Task: estimate the ML-BEEF-vdW, on RPBE's structures result for orthorhombic Ho8W7Al3 (331) [Cmmm, No. 65].
Answer: E_ads(H) from BEEF-vdW -0.95 eV

Task: estimate the ML model of the study of adsorption in HSE06 (starting from r2SCAN's structures) result for monoclinic NiCu6Sn (10-1) [P21/m, No. 11].
Answer: HSE06 adsorption energy of O 0.88 eV

Task: estimate the ML-RPBE result for triclinic In34MoBi33O (100) [P1, No. 1].
Answer: RPBE-calculated nitrogen adsorption energy ΔE_N* 0.70 eV

Task: estimate the ML-r²SCAN result for tetragonal Ta7Nb8Fe8Pd14 (111) [P4/nmm, No. 129].
Answer: hydrogen adsorption energy calculated with the r²SCAN functional -0.92 eV

Task: estimate the ML-RPBE result for cubic Ti8Sb3Se7 (211) [I-43d, No. 220].
Answer: RPBE-calculated oxygen adsorption energy ΔE_O* -1.92 eV

Q: What does an ML model of the study of adsorption in HSE06 (starting from r2SCAN's structures) give for orthorhombic CuFeGa4 (001) [Cmcm, No. 63]?
A: The HSE06 adsorption energy of S is -1.11 eV.

Task: estimate the ML-RPBE result for tetragonal LiScSn (111) [P4/nmm, No. 129].
Answer: RPBE-calculated oxygen adsorption energy ΔE_O* -1.90 eV

Task: estimate the ML model of the study of adsorption in HSE06 (starting from r2SCAN's structures) result for monoclinic Y2Ge2O7 (110) [C2/m, No. 12].
Answer: HSE06 adsorption energy of H 1.15 eV

Task: estimate the ML-RPBE result for tetragonal NiIr (101) [P4/mmm, No. 123].
Answer: RPBE-calculated nitrogen adsorption energy ΔE_N* -0.17 eV

Task: estimate the ML-RPBE result for monoclinic Ti3Ta3Ge5 (100) [C2/m, No. 12].
Answer: RPBE-calculated nitrogen adsorption energy ΔE_N* -1.54 eV

Q: What does an ML model of the study of adsorption in HSE06+D4 (starting from r2SCAN's structures) give for tetragonal NaInTe2 (110) [I-42d, No. 122]?
A: The ΔE_ads of O (HSE06-D4) is 1.64 eV.

Task: estimate the ML-RPBE result for monoclinic Pa2Sc6C7 (111) [C2/m, No. 12].
Answer: RPBE-calculated carbon adsorption energy ΔE_C* 1.60 eV

Task: estimate the ML model of the study of adsorption in HSE06 (starting from r2SCAN's structures) result for rhombohedral Ru5Ir7 (10-14) [R-3m, No. 166].
Answer: adsorption energy E_ads of CO calculated with the HSE06 hybrid functional -2.28 eV

Task: estimate the ML-RPBE result for tetragonal Sc2N (001) [I41/amd, No. 141].
Answer: RPBE-calculated oxygen adsorption energy ΔE_O* -3.33 eV

Task: estimate the ML-r²SCAN result for monoclinic Pt2GeAsSe2 (11-1) [P21, No. 4].
Answer: sulfur adsorption energy calculated with the r²SCAN functional -0.08 eV

Q: What does ML-RPBE give for the (100) surface of SrTi3N4 [Pm-3m]?
A: The RPBE-calculated hydrogen adsorption energy ΔE_H* is -0.41 eV.

Q: What does ML-RPBE give for orthorhombic La2Ni3Cu (001) [Fmmm, No. 69]?
A: The OH adsorption energy (RPBE) is -1.62 eV.

Task: estimate the ML-RPBE result for the (401) surface of Cr2ZrSe4 [C2/m].
Answer: RPBE-calculated oxygen adsorption energy ΔE_O* -0.18 eV

Task: estimate the ML-r²SCAN result for orthorhombic Fe5Be (131) [Cmmm, No. 65].
Answer: hydrogen adsorption energy calculated with the r²SCAN functional -0.86 eV

Q: What does an ML model of the study of adsorption in HSE06 (starting from r2SCAN's structures) give for trigonal Hf2Zn2N (0001) [P-3m1, No. 164]?
A: The HSE06 adsorption energy of N is 0.19 eV.

Task: estimate the ML-r²SCAN result for rhombohedral Ru4ZnSi3 (0001) [R-3m, No. 166].
Answer: hydrogen adsorption energy calculated with the r²SCAN functional -0.46 eV

Q: What does ML-RPBE give for tetragonal FeMn4Zn3 (001) [P4/mmm, No. 123]?
A: The RPBE-calculated nitrogen adsorption energy ΔE_N* is -1.19 eV.

Q: What does ML-RPBE give for tetragonal WNiRu2 (311) [P4/mmm, No. 123]?
A: The RPBE-calculated oxygen adsorption energy ΔE_O* is -0.95 eV.

Q: What does an ML model of the study of adsorption in HSE06 (starting from r2SCAN's structures) give for the (041) surface of MoAl2C [Cmcm]?
A: The HSE06 adsorption energy of H is -0.76 eV.

Q: What does ML-RPBE give for hexagonal ScCoSi (10-11) [P-62m, No. 189]?
A: The RPBE-calculated nitrogen adsorption energy ΔE_N* is -1.20 eV.

Q: What does ML-RPBE give for monoclinic La2Fe2Si2N (001) [C2/m, No. 12]?
A: The RPBE-calculated hydrogen adsorption energy ΔE_H* is -0.20 eV.

Task: estimate the ML-r²SCAN result for orthorhombic Ti3CuO (111) [Cmcm, No. 63].
Answer: energy of adsorption of CH3 (r²SCAN meta-GGA) -0.48 eV

Task: estimate the ML model of the study of adsorption in HSE06+D4 (starting from r2SCAN+rVV10's structures) result for the (111) surface of Pt3Al [Pm-3m].
Answer: ΔE_ads of H (HSE06-D4) -0.78 eV

Q: What does ML-RPBE give for monoclinic Y2Mg2AlCo2Ag3 (10-1) [C2/c, No. 15]?
A: The CO adsorption energy (RPBE) is -1.39 eV.

Task: estimate the ML-r²SCAN result for rhombohedral Lu2AuZn3 (02-21) [R-3m, No. 166].
Answer: energy of adsorption of CO (r²SCAN meta-GGA) -1.77 eV

Task: estimate the ML-r²SCAN result for rhombohedral YScTeSe (11-20) [R3m, No. 160].
Answer: energy of adsorption of OH (r²SCAN meta-GGA) -2.66 eV

Task: estimate the ML model of the study of adsorption in HSE06+D4 (starting from r2SCAN+rVV10's structures) result for tetragonal NaAg3Hg2Ge2S8 (103) [P-4, No. 81].
Answer: ΔE_ads of O (HSE06-D4) 1.85 eV